Estimated by a model fitted to DFT

formula	functional	remark	W_sep [J/m²]
bismuth oxyfluoride (001)/LaCuO₂(011̄2) stack	surrogate r2SCAN+rVV10	-	0.78
nickel(100)/Rb₂CaH₄(001) stack	surrogate r2SCAN+rVV10	this method failed a lab check: work of separation	0.91